Predictions of a model fitted to DFT for possibly hypothetical materials:

crystal  symmetry  theory  result
tetragonal magnesium cadmium zinc sulfide (Mg2CdZnS4)  I-42m, no. 121  ML-r2SCAN  r2SCAN electronic dielectric constant 4.53
monoclinic NaInAs2S7  C2, no. 5  ML-r2SCAN  high-frequency dielectric constant 5.27
CsYHgSe3  Cm  ML-r2SCAN  r2SCAN electronic dielectric constant 5.78
rhombohedral Sr6ScAl(BO3)6  R-3, no. 148  ML-HSE06  high-frequency dielectric constant 2.95
cubic indium iron hydride (In2FeH6)  Fm-3m, no. 225  ML-HSE06  high-frequency dielectric constant 6.65
hexagonal InPb(CO3)F  P-6m2, no. 187  ML-HSE06  high-frequency dielectric constant 3.84
trigonal Na2Li2SiTcF12  P-31c, no. 163  ML-HSE06  high-frequency dielectric constant 2.02
orthorhombic Ba4SrSi2N6  Fddd, no. 70  ML-HSE06  high-frequency dielectric constant 5.18
BaRa3La9YZnO20  C2/m  ML-HSE06  high-frequency dielectric constant 3.93
monoclinic Cd3O2Cl2  P21/c, no. 14  ML-r2SCAN  high-frequency dielectric constant 4.18
orthorhombic cesium thulium cadmium telluride (CsTmCdTe3)  Cmcm, no. 63  ML-r2SCAN and r2SCAN+rVV10  high-frequency dielectric constant 6.12
monoclinic LiNd2(CN2)2F3  C2/c, no. 15  ML-r2SCAN  high-frequency dielectric constant 3.59